# Machine-learning estimates for possibly hypothetical materials (not first-principles results)

Formula  Space group  Case  Theory  Remark  Result
TaN(100)/1L-BiOCl junction  -  -  ML-r²SCAN+rVV10  -  work of separation without relaxation 1.20 J/m^2
MgLa3Si2O8  C2, no. 5  -  ML-r²SCAN+U  -  bulk modulus K 125 GPa
ThP2S6  P4_2/m, no. 84  temperature: 300  ML-r²SCAN+rVV10  -  average LTC at 300 K excluding isotope scattering, from r2SCAN Boltzmann transport calculations 1.80 W/(m·K)
Y7Mg13ZnAg2Pt15  Cm, no. 8  -  ML-DFT-r2SCAN  -  unscreened plasma frequency 3.34 eV
cubic Ta(100) contact to tetragonal Cu2CdSnTe4(001)  -  -  ML-r²SCAN+rVV10 with HSE06 band edges  this method failed a lab check  electron barrier height 0.33 eV
LaGa2FeCuAgPd2  P4mm, no. 99  -  ML-DFT-r2SCAN  -  shear modulus G 28.3 GPa
TaNbTcMo5W7  P-3m1, no. 164  -  ML-DFT-PBEsol  -  room-temperature resistivity 6.8 uOhm cm
RaSrMn4Co2O12  R3  -  ML-r²SCAN+U  without LO-TO splitting  ω_max(Γ) 664 1/cm
Bi2SiTe4(0001) surface  R-3m, no. 166  -  ML-r²SCAN+rVV10  -  ionization potential (IP) 5.14 eV
Y2HfVO6  P2_1/c, no. 14  neutral O vacancy, O-rich chemical potentials  ML-DFT-r2SCAN  -  defect formation energy 6.69 eV
Sr2Nd3Si3(10-12) surface  P6_3/mcm, no. 193  -  ML-DFT-r2SCAN  -  work function Φ 2.90 eV
FrNa2As  P2_1, no. 4  -  ML-DFT-HSE06  -  predicted band gap 0.63 eV
WMo2O7  Pc  -  ML-r²SCAN+rVV10  -  predicted band gap 0.00 eV
Zr3Ta2MoB4(001) surface  Amm2, no. 38  -  ML-DFT-r2SCAN  -  γ_surf 2.58 J/m^2
CdBiAs  P3m1  -  ML-DFT-r2SCAN  -  shear modulus G 16.8 GPa
MnC6As2H4I2  P1, no. 1  -  ML-r²SCAN+rVV10  without LO-TO splitting  ω_max(Γ) 2869 1/cm
BaAu2SrSeO3  P1, no. 1  -  ML-r²SCAN and r²SCAN+rVV10  -  high-frequency relative permittivity 6.41
Si3BN5  R-3, no. 148  Mg substituting for B  ML-DFT-HSE06  further charges may be stable  acceptor level (0/-1) above E_v 1.00 eV
NbTaAl6(111) surface  P4/mmm, no. 123  -  ML-DFT-r2SCAN  -  work function Φ 4.24 eV
AgNbO4  P-1, no. 2  -  ML-DFT-r2SCAN  -  shear modulus G 44.6 GPa
magnesium scandium sulfide(210) surface  Pbam, no. 55  from the bulk band edges  ML-r²SCAN+rVV10  -  ionization potential (IP) 5.94 eV
Ta4C3S2  P3m1  -  ML-DFT-r2SCAN  -  unscreened plasma frequency 3.58 eV
Li2SnWN4  P-3m1, no. 164  -  ML-DFT-r2SCAN  -  shear modulus G 73 GPa
interface of GaSb0.75As0.25 with AlSb, (001) orientation, at the in-plane lattice constant of InSb  -  -  ML-HSE06 with spin–orbit coupling  this method failed a lab check  hole barrier from GaAs0.25Sb0.75 into AlSb 0.48 eV